At the ML-hybrid DFT (HSE06) level, HfMnO₆Ru (P4₂nm) shows an estimated least direct gap of 1.50 eV.
At the ML-r2SCAN, against HSE06's band edges level, a Teᵢ center in AlBeGaO₄ (Pnma) shows a defect's deepest level, from the nearer band edge of 2.58 eV.
According to ML-r2SCAN shifted to the HSE06 gap, AgCa₂F₆ (P1̄) has an onset of direct absorption at 1 per μm of 2.97 eV.
At the ML-DFT (r2SCAN) level, AlTi₂Zr (Cmcm) shows a mean sound speed of 3.83 km/s.